## Hf6CuAl2 in P-62m
ML-DFT (r2SCAN) results
ħω_p,min: 1.90 eV

## Ni₃PdPtCu₃ in C2/m
ML-DFT (r2SCAN) results
ħω_p,min: 4.20 eV

## Ge₅SnSi₂ in I4/mcm
ML-DFT (r2SCAN) results
ħω_p,min: 0.98 eV

## BaCa₂ZnAgPd₂ in R3m
ML-DFT (r2SCAN) results
ħω_p,min: 3.11 eV

## Rh2MnSe6 in C2/m
ML-DFT (r2SCAN) results
ħω_p,min: 1.50 eV

## La₄Ga₂Po in I4̄2d
ML-DFT (r2SCAN) results
ħω_p,min: 0.61 eV

## CeIrGa in P6̄2m
ML-DFT (r2SCAN) results
ħω_p,min: 1.77 eV

## Sc₁₆CuPt₃Pb₄C₈ in P6̄m2
ML-DFT (r2SCAN) results
ħω_p,min: 0.58 eV

## SrY2Ag2 in P21/m
ML-DFT (r2SCAN) results
ħω_p,min: 1.75 eV

## La₇Cu₅Si₃Ir₃ in C2/m
ML-DFT (r2SCAN) results
ħω_p,min: 1.74 eV

## SrY₂Sn₂ in P4/mbm
ML-DFT (r2SCAN) results
ħω_p,min: 1.72 eV

## SrMg₂Cu₄ in I4/mcm
ML-DFT (r2SCAN) results
ħω_p,min: 4.65 eV